{"compound": "RbMnO", "space_group": "I4/mmm", "system": "(001) surface, from the bulk band edges", "method": "ML-DFT-HSE06", "IP [eV]": 2.34}
{"compound": "trigonal BiPO4", "space_group": "P31m, no. 157", "method": "ML-DFT-r2SCAN", "optical dielectric constant": 3.86}
{"compound": "YMo2N5", "space_group": "Pnma", "system": "N migration by the vacancy mechanism, charge: -3, path: the easiest", "method": "ML-r2SCAN on a learned potential's paths", "E_m [eV]": 1.05}
{"compound": "amorphous SiO2/HfO2 stack with an oxide layer whose cations are 75% promethium and 25% yttrium", "method": "ML-DFT-r2SCAN", "remark": "a learned potential made the glass; this method failed a lab check; the HfO2 is largely crystalline", "ΔV_T [V]": -0.521}
{"compound": "Mo3Ga on a diamond (110) substrate", "method": "ML-DFT-r2SCAN", "energy per unit interface area [J m-2]": 4.08}
{"compound": "Ge0.71875Si0.28125–Ge0.1875Si0.8125 heterointerface, coherently strained to (110)-oriented Ge", "method": "ML-HSE06 + SOC", "remark": "this method failed a lab check", "valence band offset (Si0.28125Ge0.71875 relative to Si0.8125Ge0.1875) [eV]": 0.29}
{"compound": "LaAs2", "space_group": "P21/c", "system": "Si on As's site, in the growth that favours it most", "method": "ML-r2SCAN+rVV10 with HSE06 band edges", "remark": "further charges may be stable", "formation energy ΔE_f with the Fermi level at the center of the bandgap [eV]": 1.36}
{"compound": "monoclinic Ba3V7ZnNi2Ag3", "space_group": "C2/m, no. 12", "method": "ML-DFT-r2SCAN", "modulus of rigidity (G) [GPa]": 20.3}
{"compound": "(20-1)-oriented monoclinic YZr5C5 surface", "space_group": "C2/m, no. 12", "method": "ML-DFT-r2SCAN", "E_surf [J m-2]": 1.63}
{"compound": "ZnPt2RhO6", "space_group": "Cmmm", "method": "ML-DFT-r2SCAN", "compression modulus [GPa]": 224}
{"compound": "(100)-oriented tetragonal RbSn2Br5 surface", "space_group": "I4/mcm, no. 140", "method": "ML-r2SCAN+rVV10", "E_surf [J m-2]": 0.22}
{"compound": "W", "system": "isolated Ag solute atom", "method": "ML-DFT-r2SCAN", "impurity solution energy relative to its pure element [eV]": 2.68}
{"compound": "rhombohedral Sn2Ge2Se3S3O2", "space_group": "R3, no. 146", "method": "ML-r2SCAN+rVV10", "formation energy from the elements [eV/atom]": -0.68}
{"compound": "cubic Ti7Co3Pt6N3", "space_group": "Pm-3m, no. 221", "method": "ML-DFT-r2SCAN", "estimated E_gap [eV]": 0.00}
{"compound": "Mg2ScInAg3Au4", "space_group": "F-43m", "system": "Sc and Au on each other's sites, charge: 0", "method": "ML-DFT-r2SCAN", "energy required to interchange two atoms on nearby lattice sites [eV]": 1.59}
{"compound": "hexagonal RbEuO2", "space_group": "P6_3/mmc, no. 194", "method": "ML-DFT-r2SCAN", "hole mass [mₑ]": 3.18}
{"compound": "Ag0.5K0.5TaO3–SrZrO3 heterointerface, coherently strained to (001)-oriented NdScO3", "method": "an ML model of a dielectric-dependent hybrid + SOC", "remark": "this method failed a lab check", "valence band offset (K0.5Ag0.5TaO3 relative to SrZrO3) [eV]": 0.65}
{"compound": "amorphous Mo2Si3P91C4", "method": "ML-DFT-r2SCAN", "remark": "a learned potential made the glass", "formation energy per atom (E_form) [eV/atom]": 0.00}
{"compound": "monoclinic TmPO3", "space_group": "P2_1/c, no. 14", "method": "ML-r2SCAN+U", "mean linear CTE at 300 K [10⁻⁶/K]": 8.3}
{"compound": "ScNbF7", "space_group": "Fmmm", "method": "ML-DFT-HSE06", "estimated E_gap [eV]": 2.53}
{"compound": "triclinic NaTlS2O7", "space_group": "P-1, no. 2", "method": "ML-DFT-HSE06", "estimated E_gap [eV]": 6.25}
{"compound": "trigonal Y2S3", "space_group": "P-3m1, no. 164", "system": "native S interstitial (S(i))", "method": "ML-DFT-HSE06", "remark": "further charges may be stable", "donor level (0/1+) above E_v [eV]": 0.43}
{"compound": "CaIn2S4", "space_group": "P4122", "system": "Ca migration by the vacancy mechanism, charge: 2, path: the easiest", "method": "ML-HSE06 on a learned potential's paths", "E_m [eV]": 0.93}
{"compound": "Sn2Ge4I9Br3O2", "space_group": "P21/c", "method": "ML-r2SCAN+rVV10", "hole mass [mₑ]": 1.91}
{"compound": "triclinic KLi2YBP3", "space_group": "P1, no. 1", "method": "ML-r2SCAN and r2SCAN+rVV10", "static dielectric constant ε_0": 12.9}
{"compound": "amorphous Si41Hf34Ti14Ta11 oxide", "method": "ML-r2SCAN with HSE06's shift", "remark": "a learned potential made the glass; this method failed a lab check", "estimated optical band gap (Tauc) [eV]": 4.52}
{"compound": "orthorhombic Ca7SiN6", "space_group": "Pbcn, no. 60", "method": "ML-DFT-HSE06", "optical dielectric constant": 5.03}
{"compound": "Sr2Ir2O7", "space_group": "Fd-3m", "method": "ML-DFT-r2SCAN", "modulus of rigidity (G) [GPa]": 84}
{"compound": "(101)-oriented tetragonal Pt3Al surface", "space_group": "P4/mbm, no. 127", "method": "ML-RPBE", "ΔE_O (RPBE) [eV]": 0.69}
{"compound": "tetragonal Y6Ga6Co6Ni22Ge3", "space_group": "P4/mmm, no. 123", "method": "ML-DFT-r2SCAN", "modulus of rigidity (G) [GPa]": 65}
{"compound": "triclinic AgBCl2F2", "space_group": "P-1, no. 2", "method": "ML-DFT-r2SCAN", "hole mass [mₑ]": 4.8}
{"compound": "(211)-oriented tetragonal Hf2Ni2AlAs surface", "space_group": "I-42d, no. 122", "method": "ML-DFT-r2SCAN", "IP [eV]": 4.05}